Neural-network predictions for real and hypothetical materials (not simulated directly).

| formula | symmetry | case | functional | remark | result |
|---|---|---|---|---|---|
| Sc4Al3Ge | Pmm2 | (021) surface | ML-DFT (r2SCAN) | - | WF 3.8 eV |
| CdSe/InP0.3125As0.6875 heterojunction (substrate: GaP(001)) | - | - | ML-HSE06 with spin–orbit coupling | this method failed a lab check | CBO (InAs0.6875P0.3125 − CdSe) 0.2 eV |
| P1 S3 Tc1 Te1 | #2 | - | ML-hybrid DFT (HSE06) | - | high-frequency dielectric constant 9 |
| La2MgO3F2 | Cccm | (131) surface, from the bulk band edges | ML-hybrid DFT (HSE06) | - | E_vac − E_VBM 6.4 eV |
| Ag1 K3 Se8 Sn3 | #125 | - | ML-r2SCAN+rVV10 | - | hole mass 1.6 m_0 |
| N2 O7 Pt1 | #11 | - | ML-hybrid DFT (HSE06) | - | predicted band gap 3.0 eV |
| Ti5Sn3 on GaP(001) | - | - | ML-DFT (r2SCAN) | - | interfacial energy γ -0.3 J/m² |
| BaSe(100) [Fm-3m]/Th2N2Te(102) [I4/mmm] interface | - | - | ML-r2SCAN+rVV10 | this method failed a lab check | work of separation (WoS) 0.7 J/m² |
| MoSi2(110)/ZrS3 monolayer | - | - | ML-r2SCAN+rVV10 | - | work per unit area to rigidly separate the interface 1.5 J/m² |
| AlP0.4375As0.5625/MgS heterojunction (substrate: GaAs(110)) | - | - | ML-HSE06 with spin–orbit coupling | this method failed a lab check | CBO (MgS − AlAs0.5625P0.4375) 0.4 eV |
| O16 Sn7 Ti1 | #5 | - | ML-r2SCAN and HSE06 | - | high-frequency dielectric constant 4.1 |
| glassy Si30.2Zr5.8O48N16 | - | - | ML-r2SCAN+rVV10 | a learned potential made the glass | energy of formation ΔEf -2.5 eV atom⁻¹ |